Compound	Symmetry	System	Functional	Remark	Result
Y3Mg4	I4/mmm, #139	-	ML-r²SCAN+rVV10	-	estimated band-gap energy 0.0 eV
amorphous SiO2/HfO2 with an oxide layer of 75% Nb and 25% Pm	-	-	ML-r2SCAN meta-GGA	a learned potential made the glass; this method failed a lab check; the HfO2 is largely crystalline	ΔVt -0.23 V
Ta4Rh3 (30-31) surface	P6/mmm, #191	-	ML-r2SCAN meta-GGA	-	ΔE_ads(CH3) at the r²SCAN level -0.3 eV
Ba2SeO	Pmmn, #59	-	ML-r²SCAN+rVV10	without LO-TO splitting	highest-frequency Γ mode without LO–TO splitting 345 1/cm
GaSb/In0.3125Al0.6875As0.375Sb0.625 on GaSb(001)	-	-	ML-HSE06+SOC	this method failed a lab check	valence band offset (GaSb relative to In0.3125Al0.6875As0.375Sb0.625) 0.5 eV
V2Fe7O6	C2/m, #12	-	ML-r2SCAN meta-GGA	without LO-TO splitting	highest-frequency Γ mode without LO–TO splitting 583 1/cm
Si0.875Ge0.125/Si on AlAs0.4375P0.5625(001)	-	-	ML-HSE06+SOC	this method failed a lab check	valence band offset (Si0.875Ge0.125 relative to Si) 0.1 eV
amorphous SiO2/HfO2 interface modified by an oxide layer of 75 at.% Pb and 25 at.% La on a cation basis	-	-	ML-r2SCAN meta-GGA	a learned potential made the glass; this method failed a lab check; the HfO2 is largely crystalline	ΔVt -0.85 V
Y6Mg23Sc5TeSe6	Cmm2	-	ML-r2SCAN meta-GGA	-	estimated band-gap energy 0.0 eV
Ca3TiO2(GdO3)2	P21/m	-	ML-HSE06 hybrid DFT	-	estimated band-gap energy 4.7 eV
calcium metagermanate (CaGeO3)	P21/c, #14	C_O	ML-r²SCAN with HSE06 band edges	further charges may be stable	ε(-1/0) − Ev 3.5 eV
NdIrGe2 (001) surface	Immm, #71	-	ML-r2SCAN meta-GGA	-	vacuum work function 2.4 eV
Y3O2F5	Pnma, #62	-	ML-r2SCAN meta-GGA	-	B0 121 GPa
RbCu2Ni2V3O12	C2/c, #15	-	ML-HSE06 hybrid DFT	-	estimated band-gap energy 3.2 eV
ScAuSn	F-43m, #216	Au_i	ML-HSE06 hybrid DFT	further charges may be stable	ε(-1/0) − Ev 0.1 eV
Sc3GeSb2	Immm, #71	-	ML-r²SCAN+rVV10	-	formation enthalpy -1.0 eV per atom
ScH2/AlGaN2 (10-10) stack	-	-	ML-r2SCAN meta-GGA	-	interfacial energy σ 0.2 J m⁻²
Pt7Au2	P-31m, #162	-	ML-r2SCAN meta-GGA	-	estimated band-gap energy 0.0 eV
CaAl2 on Ga2AsP(001)	-	-	ML-r2SCAN meta-GGA	-	interfacial energy σ -0.2 J m⁻²
KNb3O6F3	C2, #5	-	ML-r2SCAN meta-GGA	-	estimated band-gap energy 0.0 eV
Co17Si6B (1-10) surface	P1, #1	-	ML-r²SCAN+rVV10	-	specific surface energy 2.6 J m⁻²
GdDyNiWO6	R3m, #160	-	ML-r²SCAN+U	-	formation enthalpy -2.8 eV per atom
melt-quenched amorphous Mg–Te–Se (4 at.% Mg, 29 at.% Te and 67 at.% Se)	-	-	ML-r²SCAN+rVV10	a learned potential made the glass	per-atom formation energy 0.0 eV per atom
HgSnAs2	I-42d, #122	(Hg_Sn + Sn_Hg) defect complex, charge: 0	ML-r²SCAN+rVV10	-	E_f (close antisite pair) 0.9 eV
β-Al1.5In0.25Ga0.25O3/β-AlGaO3 interface on a (−201) β-In0.5Ga1.5O3 substrate	-	-	an ML model of a dielectric-dependent hybrid+SOC	this method failed a lab check	valence band offset (β-Al1.5In0.25Ga0.25O3 relative to β-AlGaO3) -0.1 eV
SrNiF6	R-3m, #166	Gd_Sr	ML-r²SCAN with HSE06 band edges	further charges may be stable; 4f levels left out	ε(0/+1) − Ev 2.3 eV
BaFe2S3 (010) surface	Pm, #6	from the bulk band edges	ML-r2SCAN meta-GGA	-	E_vac − E_VBM 5.0 eV
Dy2TiO5	R32, #155	-	ML-r²SCAN+U	without LO-TO splitting	highest-frequency Γ mode without LO–TO splitting 770 1/cm
BaSnO3/Ba0.5Sr0.5TiO3 interface on a (001) BaTi0.5Ge0.5O3 substrate	-	-	an ML model of a dielectric-dependent hybrid+SOC	this method failed a lab check	conduction band offset (Ba0.5Sr0.5TiO3 relative to BaSnO3) 0.5 eV
KMgAlF6	Imma, #74	K_Al	ML-r²SCAN with HSE06 band edges	further charges may be stable	ε(-1/0) − Ev 3.0 eV
amorphous Lu36Sr34Si30 oxide	-	-	ML-r²SCAN with HSE06's shift	a learned potential made the glass; this method failed a lab check	estimated Tauc-plot optical bandgap 5.4 eV
GaZr4S8 (100) surface	F-43m, #216	-	ML-RPBE	-	Ead of H using RPBE 0.4 eV